Estimates for ideal, clean interfaces

ML-estimated r2SCAN+rVV10 run on LiYF4 (112)–Sb (0001) interface (remark: this method failed a lab check: a work of adhesion's change between two substrates) finished: work of separation (WoS) = 0.23 J/m2
ML-estimated r2SCAN+rVV10 run on DyH2 (110) (Fm-3m)/LaZn (110) (Pm-3m) junction finished: work of interfacial separation = 1.77 J/m2
ML-estimated r2SCAN+rVV10 run on tetragonal zirconia-type ZrO2 (001)–Ti (0001) interface (remark: this method failed a lab check: a work of adhesion's change between two substrates) finished: work of separation (WoS) = 3.42 J/m2
ML-estimated r2SCAN+rVV10 run on P-6m2 GaSe(0001) on C2/m MnPS3(001) finished: work of interfacial separation = 0.2 J/m2
ML-estimated r2SCAN+rVV10 run on Pm-3m NiAl(110) on Pnma CoB(110) finished: work of interfacial separation = 4.22 J/m2
ML-estimated r2SCAN+rVV10 run on C2/m NbTe2(10-1) on Pm-3m TmTl(110) finished: work of interfacial separation = 1.18 J/m2
ML-estimated r2SCAN+rVV10 run on Ta-terminated Ta2N (10−11)–Ce (001) interface (remark: this method has passed no lab check, and failed one on pairs that react) finished: work of separation (WoS) = 3.77 J/m2
ML-estimated r2SCAN+rVV10 run on I-42d CaGeN2(110) on P63mc CdSe(11-20) finished: work of interfacial separation = 0.89 J/m2
ML-estimated r2SCAN+rVV10 run on Ta (111) (Im-3m)/W2B (001) (I4/mcm) junction finished: work of interfacial separation = 5.47 J/m2
ML-estimated r2SCAN+rVV10 run on Zn(0001) on HfSi(210) (FeB structure) (remark: this method has passed no lab check, and failed one on pairs that react) finished: work of separation (WoS) = 1.88 J/m2
ML-estimated r2SCAN+rVV10 run on DyCl3 (001) (Cmcm)/MoO3 (100) (Pnma) junction finished: work of interfacial separation = 0.02 J/m2
ML-estimated r2SCAN+rVV10 run on AuZn (111) (Pm-3m)/Pt2B (0001) (P63/mmc) junction finished: work of interfacial separation = 3.13 J/m2